Surrogate-model predictions

- hexagonal GaN, carbon–oxygen complex (C_{N}–O_{i}): estimated HSE binding energy for (C_{N}-O_{i}) (q = +4) from C_{N} (q = +3) + O_{i} (q = +1) (energy cost of separating the pair) 2.76 eV